Estimates for ideal, clean interfaces

[ML-estimated r²SCAN+rVV10] orthorhombic PdSi(101)/cubic ZrRu(111) stack: work of separation = 4.07 J/m²